Note: every value here is a machine-learned estimate of the named method's result; none was calculated or measured. Some random noise has been added.

For Ag(001) on CdF2(111) (fluorite structure) with Cl at a dose of 9.0e14 cm^-2 between them (remark: this method failed a lab check: a work of adhesion's change between two substrates), we find the ML-estimated r2SCAN+rVV10 interfacial work of separation (both surfaces relaxed, impurity retained by the one that binds it more strongly) to be 0.47 J/m².
The predicted relaxed separation work (lower of the values for leaving the impurity on the film or on the substrate) for the TiN(001)/CoSi(001) (FeSi structure) junction incorporating 7.8 N atoms per square nanometre (remark: not checked against measurements), using ML-estimated r2SCAN, is 1.26 J/m2.
In the case of Pt(001) on matlockite-type BiOCl(001) with an amount of Cl equivalent to 0.20 ML between them (remark: not checked against measurements), the relaxed work of separation (cost per unit area of detaching the film, with the impurity on the more favourable face) from ML-estimated r2SCAN is about 0.0 J/m².
Entry for a layer of NiAl(110) on a substrate of Al-ended Ti2AlC(0001) (211 MAX structure) with H impurities at 1.1e15 cm⁻² sandwiched between them (remark: not checked against measurements): ML-estimated r2SCAN interfacial work of separation (both surfaces relaxed, impurity retained by the one that binds it more strongly) = 1.27 J/m2.
